Machine-learning estimates, not calculations

Crystal  Symmetry  Case  Theory  Remark  +2/0 thermodynamic level (from VBM) [eV]
4H-SiC  P63mc  extra, interstitial Cu atom next to an extra, interstitial Li atom  ML-predicted HSE06  shallow levels aren't counted  2.03